interface of Ga0.0625In0.9375As with In0.9375Al0.0625As0.4375P0.5625 on a (001) Al0.125Ga0.875As substrate; ML-HSE06 + spin-orbit coupling (remark: this method failed a lab check); valence-band offset (In0.9375Ga0.0625As minus In0.9375Al0.0625As0.4375P0.5625): 0.36 eV
interface of ZnTe0.375S0.625 with AlSb0.1875As0.8125 on a (001) GaAs substrate; ML-HSE06 + spin-orbit coupling (remark: this method failed a lab check); valence-band offset (ZnS0.625Te0.375 minus AlAs0.8125Sb0.1875): -0.41 eV
interface of AlSb0.9375As0.0625 with Hg0.125Mg0.875S0.6875Te0.3125 on a (110) AlP0.1875Sb0.8125 substrate; ML-HSE06 + spin-orbit coupling (remark: this method failed a lab check); valence-band offset (AlAs0.0625Sb0.9375 minus Hg0.125Mg0.875S0.6875Te0.3125): 1.44 eV
interface of Cd0.0625Zn0.9375Se with AlP0.125As0.875 on a (110) GaAs0.5P0.5 substrate; ML-HSE06 + spin-orbit coupling (remark: this method failed a lab check); valence-band offset (Zn0.9375Cd0.0625Se minus AlAs0.875P0.125): -0.39 eV
interface of In0.625Al0.3125Ga0.0625As with In0.5625Al0.1875Ga0.25As on a (001) AlAs0.6Sb0.4 substrate; ML-HSE06 + spin-orbit coupling (remark: this method failed a lab check); valence-band offset (In0.625Al0.3125Ga0.0625As minus In0.5625Al0.1875Ga0.25As): -0.03 eV
interface of GaAs with ZnSe0.125S0.875 on a (110) In0.2Ga0.8As substrate; ML-HSE06 + spin-orbit coupling (remark: this method failed a lab check); valence-band offset (GaAs minus ZnS0.875Se0.125): 1.23 eV
interface of Al0.75In0.25P with AlP0.8125As0.1875 on a (001) In0.25Al0.75P substrate; ML-HSE06 + spin-orbit coupling (remark: this method failed a lab check); valence-band offset (In0.25Al0.75P minus AlAs0.1875P0.8125): -0.01 eV
Ge0.96875Sn0.03125/Si0.5Ge0.4375Sn0.0625 on Ge(001); ML-HSE06 + spin-orbit coupling (remark: this method failed a lab check); valence-band offset (Ge0.96875Sn0.03125 minus Si0.5Ge0.4375Sn0.0625): 0.34 eV
Al0.125Ga0.875As/In0.0625Al0.0625Ga0.875As on GaAs(001); ML-HSE06 + spin-orbit coupling (remark: this method failed a lab check); valence-band offset (Al0.125Ga0.875As minus In0.0625Al0.0625Ga0.875As): -0.07 eV
interface of MgTe with Hg0.6875Zn0.3125Se0.0625Te0.9375 on a (110) CdTe substrate; ML-HSE06 + spin-orbit coupling (remark: this method failed a lab check); valence-band offset (MgTe minus Hg0.6875Zn0.3125Se0.0625Te0.9375): -1.04 eV
Al0.0625Ga0.9375N/In0.25Ga0.75N on GaN(0001); ML-HSE06 + spin-orbit coupling (remark: this method failed a lab check); valence-band offset (Al0.0625Ga0.9375N minus In0.25Ga0.75N): -0.34 eV
interface of Ga0.0625In0.9375As with In0.625Ga0.375As0.625P0.375 on a (001) InP substrate; ML-HSE06 + spin-orbit coupling (remark: this method failed a lab check); valence-band offset (In0.9375Ga0.0625As minus In0.625Ga0.375As0.625P0.375): 0.25 eV
interface of Ga0.375In0.625As with In0.0625Ga0.9375As0.3125Sb0.6875 on a (110) InAs0.9375Sb0.0625 substrate; ML-HSE06 + spin-orbit coupling (remark: this method failed a lab check); valence-band offset (In0.625Ga0.375As minus In0.0625Ga0.9375As0.3125Sb0.6875): -0.41 eV
interface of In0.3125Al0.6875As0.0625P0.9375 with Sn0.125Si0.875 on a (001) GaAs substrate; ML-HSE06 + spin-orbit coupling (remark: this method failed a lab check); valence-band offset (In0.3125Al0.6875As0.0625P0.9375 minus Si0.875Sn0.125): -0.82 eV
Al0.0625Ga0.9375As0.5625Sb0.4375/In0.4375Al0.5625As0.625P0.375 on InP(110); ML-HSE06 + spin-orbit coupling (remark: this method failed a lab check); valence-band offset (Al0.0625Ga0.9375As0.5625Sb0.4375 minus In0.4375Al0.5625As0.625P0.375): 0.72 eV
interface of Mg0.625Cd0.375Te with Hg0.375Cd0.625S0.25Te0.75 on a (110) CdTe substrate; ML-HSE06 + spin-orbit coupling (remark: this method failed a lab check); valence-band offset (Cd0.375Mg0.625Te minus Hg0.375Cd0.625S0.25Te0.75): -0.48 eV